hexagonal Lu (0001) on top of hexagonal Sc₂O₂S (0001)
functional: ML-r²SCAN+rVV10 with HSE06 band edges
remark: this method failed a lab check
barrier height Φ_Bn: 0.40 eV

rhombohedral Sb (0001) on top of trigonal Hf₂N₂S (0001)
functional: ML-r²SCAN+rVV10 with HSE06 band edges
remark: this method failed a lab check
barrier height Φ_Bn: 0.20 eV

cubic ZrN (100) on top of monoclinic MgGeO₃ (110)
functional: ML-r²SCAN+rVV10 with HSE06 band edges
remark: this method failed a lab check
barrier height Φ_Bn: 0.19 eV

cubic Fe₃Si (110) on top of cubic DyNiSb (110)
functional: ML-r²SCAN+rVV10 with HSE06 band edges
remark: this method failed a lab check; 4f levels left out
barrier height Φ_Bn: 0.09 eV

cubic Cu₁₅Si₄ (100) on top of tetragonal RbAlF₄ (001)
functional: ML-r²SCAN+rVV10 with HSE06 band edges
remark: this method failed a lab check
barrier height Φ_Bn: 5.18 eV

hexagonal ThNi₂ (101̄1) on top of rhombohedral BiFeO₃ (112̄0)
functional: ML-r²SCAN+rVV10 with HSE06 band edges
remark: this method failed a lab check
barrier height Φ_Bn: 0.90 eV

hexagonal Ti₅Si₃ (0001) on top of cubic CdS (110)
functional: ML-r²SCAN+rVV10 with HSE06 band edges
remark: this method failed a lab check
barrier height Φ_Bn: 0.01 eV

cubic Mo (100) on top of cubic C (110)
functional: ML-r²SCAN+rVV10 with HSE06 band edges
remark: this method failed a lab check
barrier height Φ_Bn: 4.29 eV

tetragonal RuO₂ (100) on top of hexagonal AcBr₃ (101̄0)
functional: ML-r²SCAN+rVV10 with HSE06 band edges
remark: this method failed a lab check
barrier height Φ_Bn: 3.14 eV

cubic Al (100) on top of trigonal CaMg₂As₂ (0001)
functional: ML-r²SCAN+rVV10 with HSE06 band edges
remark: this method failed a lab check
barrier height Φ_Bn: 1.12 eV

rhombohedral LiPb (112̄0) on top of cubic CaSe (100), coincidence cell 2
functional: ML-r²SCAN+rVV10 with HSE06 band edges
remark: this method failed a lab check
barrier height Φ_Bn: 0.79 eV

monoclinic CuAl (112̄) on top of cubic MgO (100)
functional: ML-r²SCAN+rVV10 with HSE06 band edges
remark: this method failed a lab check
barrier height Φ_Bn: 2.79 eV

tetragonal Mo₅Si₃ (110) on top of orthorhombic Ag₃PSe₄ (010)
functional: ML-r²SCAN+rVV10 with HSE06 band edges
remark: this method failed a lab check
barrier height Φ_Bn: 0.74 eV

orthorhombic V₃B₄ (001) on top of cubic PbS (100)
functional: ML-r²SCAN+rVV10 with HSE06 band edges
remark: this method failed a lab check
barrier height Φ_Bn: -0.09 eV

TaN (101̄0) [P6̄2m] on top of monoclinic Ba₃P₁₄ (011)
functional: ML-r²SCAN+rVV10 with HSE06 band edges
remark: this method failed a lab check
barrier height Φ_Bn: 0.99 eV

cubic VH₂ (111) on top of cubic MgAl₂O₄ (111)
functional: ML-r²SCAN+rVV10 with HSE06 band edges
remark: this method failed a lab check
barrier height Φ_Bn: 3.75 eV